Surrogate-model predictions

Within ML-r2SCAN+rVV10, FeAl6(100) [Cmcm] on top of zirconium carbide (100) [Fm-3m] is found to have a W_sep of 2.38 J/m^2.
Within ML-r2SCAN+rVV10, Nb5Te4(110) [I4/m] on top of bismuth oxytelluride (112) [I4/mmm] (remark: this method failed a lab check: work of separation) is found to have a W_sep of 0.74 J/m^2.
Within ML-r2SCAN+rVV10, the Al2SiO5(101) (andalusite type)–palladium(001) interface (remark: this method failed a lab check: a work of adhesion's change between two substrates) is found to have a W_sep of 1.03 J/m^2.
Within ML-r2SCAN+rVV10, Fm-3m PtIn2(111) on P6/mmm NbAu2(11-20) is found to have a W_sep of 2.38 J/m^2.
Within ML-r2SCAN+rVV10, dinickel boride (101) [I4/mcm] on top of trinickel boride (001) [Pnma] is found to have a W_sep of 5.05 J/m^2.
P-6m2 TaN(10-10) on Fm-3m Pd(100) was studied in ML-r2SCAN+rVV10, where its W_sep equals 2.58 J/m^2.
the Nb-terminated Nb2AlC(0001) (211 MAX type)–zinc(0001) interface was studied in ML-r2SCAN+rVV10 (remark: this method has passed no lab check, and failed one on pairs that react), where its W_sep equals 3.43 J/m^2.
Within ML-r2SCAN+rVV10, Sc3InN(110) [Pm-3m] on top of germanium(110) [Fd-3m] (remark: this method failed a lab check: work of separation) is found to have a W_sep of 2.36 J/m^2.
Within ML-r2SCAN+rVV10, titanium monoboride (001) [Pnma] on top of zirconium trialuminide (001) [I4/mmm] is found to have a W_sep of 3.46 J/m^2.
Within ML-r2SCAN+rVV10, I4/mcm Ir3Si(001) on P4/nmm PrOCl(001) (remark: this method failed a lab check: work of separation) is found to have a W_sep of 0.73 J/m^2.
silicon(111) [Fd-3m] on top of silver copper sulfide (001) [Cmcm] was studied in ML-r2SCAN+rVV10, where its W_sep equals 2.19 J/m^2.
Within ML-r2SCAN+rVV10, thorium monophosphide (100) [Fm-3m] on top of zinc phosphide (001) [P4_2/nmc] (remark: this method failed a lab check: work of separation) is found to have a W_sep of 1.01 J/m^2.
platinum manganese (101) [P4/mmm] on top of diiridium phosphide (110) [Fm-3m] was studied in ML-r2SCAN+rVV10, where its W_sep equals 3.62 J/m^2.
P-3m1 HfSe2(0001) on F-43m GaN(100) was studied in ML-r2SCAN+rVV10, where its W_sep equals 0.57 J/m^2.
zinc hexafluorostannate (01-12) [R-3] on top of iron diselenide (010) [Pnnm] was studied in ML-r2SCAN+rVV10, where its W_sep equals 0.56 J/m^2.
Within ML-r2SCAN+rVV10, the Si-terminated trimolybdenum silicide (110) (A15 type)–osmium(0001) interface (remark: this method has passed no lab check, and failed one on pairs that react) is found to have a W_sep of 5.07 J/m^2.